monolayer HfSe₂ supported on IrTe₂
functional: ML-r²SCAN+rVV10 with HSE06 band edges
remark: this method failed a lab check
n-type SBH: 0.30 eV